Approximate values from a learned model (not calculations):

When Gd$_{2}$AlO$_{2}$S$_{2}$Br (I4mm) is calculated with ML-HSE06, the predicted bandgap energy is 2.87 eV. We ran ML-r2SCAN+rVV10 with HSE06 band edges on Pm-3m RbCaF3(100) on C2/c BiVO4(010) and found that its valence band offset of the film with respect to the substrate is -2.20 eV. We ran ML-r2SCAN on a-SiO$_{2}$/(Ho,Y)O$_{x}$/a-HfO$_{2}$ (Ho:Y = 50:50 in the interlayer) (remark: a learned potential made the glass; this method failed a lab check; the HfO2 is largely crystalline) and found that its V$_{t}$ shift is -0.366 V. When GdYBi2Te2O12 (P-31c) is calculated with ML-r2SCAN, the static ε$_{r}$ is 26.2. When Ce$_{2}$Fe$_{5}$B$_{4}$ (Fmmm) is calculated with ML-r2SCAN, the predicted bandgap energy is 0.00 eV. When a film of Ni$_{3}$Hf on a-ZrO$_{2}$ is calculated with ML-r2SCAN (remark: a learned potential made the glass; this method failed a lab check), the eWF is 4.05 eV. When Rb$_{4}$LaMn$_{3}$Fe$_{3}$F$_{22}$ (P2$_{1}$/c) is calculated with ML-r2SCAN+U, the electron effective mass m* is 34 m0. We ran ML-r2SCAN+rVV10 with HSE06 band edges on an orthorhombic BiF$_{3}$ (101)/S (10-10) (P3$_{1}$21) stack and found that its valence band offset of the film with respect to the substrate is -2.83 eV. We ran ML-r2SCAN+rVV10 on bilayer CuF(OH) (remark: this method failed a lab check) and found that its work of separation W$_{sep}$ is 0.862 J m⁻². When the H interstitial (H$_{i}$) in Al$_{2}$ZrO$_{5}$ (Cmcm) (defect formation energy minimized over growth conditions) is calculated with ML-r2SCAN with HSE06 band edges (remark: further charges may be stable), the formation energy with the Fermi level at midgap is 0.88 eV. When Ba3Mg2Cd8Sn2Pt4 (I4/mmm) is calculated with ML-r2SCAN (remark: without LO-TO splitting), the highest optical phonon frequency at Γ is 221 1/cm. We ran ML-r2SCAN on BiSnSbO$_{6}$ (P-31c) and found that its electron effective mass m* is 0.45 m0.